Estimated by a model fitted to DFT

| formula | theory | remark | work of separation (WoS) [J m-2] |
|---|---|---|---|
| monoclinic Ni3Sn4(001)/orthorhombic KAs(001) | ML-estimated r2SCAN+rVV10 | this method failed a lab check: work of separation | 0.62 |
| L21 Co2FeAl(110)/spinel Co3O4(110) | ML-estimated r2SCAN+rVV10 | this method failed a lab check: work of separation | 2.46 |